Estimated by a model fitted to DFT

Within estimated HSE06, the nearest-neighbour pair of the Ti-on-Ga substitution and C at a site normally held by N in wurtzite GaN (space group P63mc) is found to have a reaction energy gain for C_N(0) + Ti_Ga(+1) → C_N–Ti_Ga(+1) of 0.07 eV.

Within ML-HSE06, the nearest-neighbour pair of the As_N substitutional defect and the Ge_Si substitutional defect in beta-Si3N4 (space group P63/m) is found to have a binding energy (positive if they attract) (As_N(0) + Ge_Si(-2) → As_N–Ge_Si(-2)) of 1.03 eV.

The B_Ga-Lu_In pair in crystalline InGaZnO4, with Ga and Zn ordered in rows was studied in ML-predicted HSE06 (remark: shallow levels aren't counted), where its energy of the +1/0 transition above the valence band top equals 0.34 eV.

A nearest-neighbor pair of a Sc_Al substitution and substitutional rhenium on the aluminum sublattice in wurtzite AlN was studied in ML-predicted HSE06 (remark: shallow levels aren't counted), where its distance of the 0/-1 level below the conduction band equals 1.12 eV.

P on O's site next to Ti on Ce's site in fluorite CeO2 was studied in ML-HSE06 (remark: shallow levels aren't counted), where its E(+3/+1) − E_VBM equals 2.12 eV.

The nearest-neighbour configuration of interstitial Cl and a single F interstitial in anatase TiO2 was studied in estimated HSE06, where its binding energy for E_F pinned at mid-gap equals 0.42 eV.

Within ML-predicted r2SCAN, vacancy-mediated Ge diffusion in SnO2 (space group P42/mnm) (rutile, on Sn's site, paired with a vacancy of Sn, charge -4) is found to have a migration barrier of 2.25 eV.

P substituting for O and Zr at a site normally held by Mg side by side in periclase (MgO) was studied in ML-predicted HSE06, where its fixed-charge binding energy for P_O(-1) + Zr_Mg(0) → P_O–Zr_Mg(-1) equals 0.72 eV.